Rough figures, taken from calculations and perturbed at random

* HfZrO4 (Pc), S migration by the interstitial mechanism, ordered ferroelectric, charge -2: approximate DFT (r2SCAN) (remark: In r2SCAN a form with the displaced host atom further from the guest, or the host further rearranged, lies up to 0.2 eV below the lowest compact form) migration energy for two-dimensional diffusion in the (0 1 0) plane 1.49 eV
* Al2O3 (C2/m), Fe migration by the interstitial mechanism, θ-phase, charge +1, unpaired electrons: 3: approximate DFT (r2SCAN) E<sub>mig</sub> along [0 1 0] 0.03 eV
* ZrSiO4 (I41/amd), Sb migration by the interstitial mechanism, zircon-type, charge +3: approximate DFT (r2SCAN) E<sub>mig</sub> along [0 0 1] 1.59 eV
* tetragonal SnO (P4/nmm), interstitial Br diffusion, tetragonal, singly positive: approximate DFT (r2SCAN) migration energy for two-dimensional diffusion in the (0 0 1) plane 0.83 eV